ML estimates for real and hypothetical materials

Crystal & Symmetry & System & Method & Remark & Result \\
\hline
rhombohedral In$_2$Hf$_5$N$_3$ & No. 166 & - & ML-DFT (r2SCAN) & - & estimated VBM–CBM gap 0.0 eV \\
tetragonal Y$_5$Al$_2$Ge & No. 140 & - & ML-r2SCAN+rVV10 & - & estimated VBM–CBM gap 0.0 eV \\
Ru2Bi3 & P63/mmc & (10-10) surface & ML-DFT (r2SCAN) & - & electron work function 4.1 eV \\
two-layer Re$_2$TlS$_3$ slab & - & - & ML-r2SCAN+rVV10 & this method failed a lab check & ideal work of separation 0.40 J m⁻² \\
monoclinic Lu$_2$Al$_6$Bi$_2$O$_{15}$ & No. 6 & - & ML-DFT (r2SCAN) & - & hole mass 2.6 m0 \\
monoclinic calcium carbonate & No. 4 & point defect Va$_\text{O}$, Δμ at the growth limit of lowest defect ΔH$_f$ & ML-r2SCAN with HSE06 band edges & further charges may be stable & defect formation energy at mid-gap 2.1 eV \\
C$_{49}$-TiSi$_2$ on top of AlGaN$_2$(0001) & - & - & ML-DFT (r2SCAN) & - & energy per unit interface area 0.8 J m⁻² \\
GaSb$_{0.125}$As$_{0.875}$/In$_{0.375}$Ga$_{0.625}$As$_{0.5}$Sb$_{0.5}$ heterojunction grown on InP(001) & - & - & ML-HSE06 + spin-orbit coupling & this method failed a lab check & valence band step from In$_{0.375}$Ga$_{0.625}$As$_{0.5}$Sb$_{0.5}$ to GaAs$_{0.875}$Sb$_{0.125}$ -0.3 eV \\